Machine-learning estimates, not calculations

Formula & Space group & Case & Method & Result \\
\hline
La2O3 & P-3m1 & silver migration by the interstitial mechanism, hexagonal, charge 0 & estimated r2SCAN & migration barrier 0.68 eV \\
CuAu-I ordered InGaAs2 & - & first-neighbour pair formed by Na at a site normally held by Ga and Te substituting for As, an ordered alloy & ML-predicted HSE06 & binding energy at E_F = the valence band's top 0.56 eV \\